formula & symmetry & case & functional & result \\
\hline
RbPuSbO6 & Imma & - & ML-HSE06 hybrid DFT & predicted electronic band gap 2.28 eV \\
BaInTaO5 & C2/c & (001) surface, from the bulk band edges & ML-r2SCAN meta-GGA & IP 5.96 eV \\
Os(0001) on LaGaO$_3$(120) & - & - & ML-r2SCAN+rVV10 with HSE06 band edges & n-type SBH 2.59 eV \\
In$_3$NiP$_3$S$_{13}$O & R3, No. 146 & - & ML-HSE06 hybrid DFT & electronic dielectric constant 5.29 \\